Estimates for ideal, clean interfaces

ML-r2SCAN+rVV10 run on Pm-3m ZrRu(110) on top of Fm-3m Pt(100) finished: work of separation per unit area = 5.61 J m⁻²
ML-r2SCAN+rVV10 run on Pnma Ni3B(001) on Pm-3m FeCo(110) finished: work of separation per unit area = 4.48 J m⁻²
ML-r2SCAN+rVV10 run on Cmcm Hf3AlN(010) on top of P21/c Ca3WO6(010) (remark: this method failed a lab check: work of separation) finished: work of separation per unit area = 2.69 J m⁻²
ML-r2SCAN+rVV10 run on P6/mmm YSi2(10-10) on P4132 Ta3Al2C(110) finished: work of separation per unit area = 3.33 J m⁻²
ML-r2SCAN+rVV10 run on Pm-3n V3Si(100) on top of Im-3m W(110) finished: work of separation per unit area = 5.21 J m⁻²
ML-r2SCAN+rVV10 run on Fm-3m Ni(111) on top of Fm-3m RbH(100) (remark: this method failed a lab check: work of separation) finished: work of separation per unit area = 1.27 J m⁻²
ML-r2SCAN+rVV10 run on Pt(111)/TaB(101) (remark: this method has passed no lab check, and failed one on pairs that react) finished: interface separation energy = 5.15 J m⁻²
ML-r2SCAN+rVV10 run on Im-3m Ir3Ge7(110) on top of Fm-3m Au(110) finished: work of separation per unit area = 2.16 J m⁻²
ML-r2SCAN+rVV10 run on P-3m1 La2O3(0001) on top of Cmcm InI(010) finished: work of separation per unit area = 0.44 J m⁻²
ML-r2SCAN+rVV10 run on P63/mmc Ti3SiC2(10-12) on P6/mmm TaB2(10-12) finished: work of separation per unit area = 4.3 J m⁻²
ML-r2SCAN+rVV10 run on I4/mmm WSi2(101) on top of Cmcm CaSO4(100) (remark: this method failed a lab check: work of separation) finished: work of separation per unit area = 0.38 J m⁻²
ML-r2SCAN+rVV10 run on P4/mmm Sr2Nb5O9(001) on top of Pnnm CaCl2(100) (remark: this method failed a lab check: work of separation) finished: work of separation per unit area = 0.63 J m⁻²
ML-r2SCAN+rVV10 run on P21/m Ta2Se3(10-1) on top of Pnnm PtGe2(110) finished: work of separation per unit area = 0.64 J m⁻²
ML-r2SCAN+rVV10 run on R-3m PdCoO2(01-12) on top of Pm-3m TmTl(100) finished: work of separation per unit area = 3.92 J m⁻²
ML-r2SCAN+rVV10 run on Pt3Sn(111)/B-terminated VB2(0001) (remark: this method has passed no lab check, and failed one on pairs that react) finished: interface separation energy = 2.86 J m⁻²
ML-r2SCAN+rVV10 run on Fm-3m HfB12(100) on Fm-3m MgSe(100) (remark: this method failed a lab check: work of separation) finished: work of separation per unit area = 0.96 J m⁻²
ML-r2SCAN+rVV10 run on Pnma TiSi(110) on top of R-3 MnTiO3(10-14) (remark: this method failed a lab check: work of separation) finished: work of separation per unit area = 1.98 J m⁻²
ML-r2SCAN+rVV10 run on Pnnm CrB4(101) on I41/amd TiO2(112) (remark: this method failed a lab check: work of separation) finished: work of separation per unit area = 1.99 J m⁻²
ML-r2SCAN+rVV10 run on Fm-3m LaMg3(110) on top of P21/c SrNb2O6(010) (remark: this method failed a lab check: work of separation) finished: work of separation per unit area = 1.5 J m⁻²
ML-r2SCAN+rVV10 run on Ccce AuSn4(001) on top of R-3 YI3(0001) (remark: this method failed a lab check: work of separation) finished: work of separation per unit area = 0.22 J m⁻²
ML-r2SCAN+rVV10 run on Fm-3m Co(100) on top of R-3m CsICl2(11-20) (remark: this method failed a lab check: work of separation) finished: work of separation per unit area = 1.76 J m⁻²
ML-r2SCAN+rVV10 run on Pm-3m PaIr3(110) on top of Im-3m W(100) finished: work of separation per unit area = 5.72 J m⁻²
ML-r2SCAN+rVV10 run on P6/mmm CoSn(0001) on top of P63/mmc Ru(10-10) finished: work of separation per unit area = 4.59 J m⁻²
ML-r2SCAN+rVV10 run on Ta(110)/ZrSi2(001) (remark: this method has passed no lab check, and failed one on pairs that react) finished: interface separation energy = 3.74 J m⁻²